Rough figures, taken from calculations and perturbed at random

Formula	Space group	Case	Functional	Remark	Result
β-Si3N4	-	complex of the B_Si substitutional defect and a single P atom replacing Si at nearest-neighbour separation	approximate HSE06	-	binding energy of the neutral pair 3.88 eV
bixbyite In2O3	-	N substituting for O beside Al at an In site	approximate HSE06	the host may rearrange around Al_In–N_O(+3)	binding energy (positive if they attract) (Al_In(0) + N_O(+3) → Al_In–N_O(+3)) 1.2 eV
m-HfO2	-	C_O substitutional defect directly beside a single Ta atom replacing Hf	approximate HSE06	-	binding energy (positive if they attract) (C_O(+3) + Ta_Hf(+1) → C_O–Ta_Hf(+4)) -0.74 eV
ZB GaAs	-	C_As-Ga_As pair	approximate HSE06	-	association energy for C_As(-1) + Ga_As(0) → C_As–Ga_As(-1) 0.41 eV
wurtzite GaN	-	vacancy left by a missing Ga atom paired with Sn occupying one Ga site at nearest-neighbour distance	approximate HSE06	-	reaction energy gain for Sn_Ga(+1) + v_Ga(-1) → Sn_Ga–v_Ga(0) 0.85 eV
diamond cubic Si	Fd-3m	Sn on the Si sublattice and an extra Cl atom between lattice sites side by side	approximate HSE06	-	binding energy of the neutral pair -0.12 eV
wurtzite AlN	-	Y substituting for Al and a single Be atom replacing Al on neighbouring sites	approximate HSE06	-	binding energy for E_F pinned at mid-gap 0.33 eV
2H-WSe2	-	complex of Cl substituting for Se and P in place of one Se atom	approximate HSE06	-	binding energy associated with Cl_Se(+1) + P_Se(-1) → Cl_Se–P_Se(0) 0.37 eV